# Machine-learning estimates (not first-principles results)

| formula | symmetry | method | bulk over shear modulus |
|---|---|---|---|
| trigonal HfZr3P4 | P3m1 | ML-r2SCAN meta-GGA | 1.65 |